crystal & space group & case & functional & result \\
\hline
FeSrBa$_4$Sb$_2$O$_{12}$ & I4/mmm & - & ML-r²SCAN+U & m$_e$* 2.34 m_0 \\
niobium & Im$\bar{3}$m & dilute Ca impurity & ML-DFT-r2SCAN & heat of solution with respect to the pure elemental solute 2.32 eV \\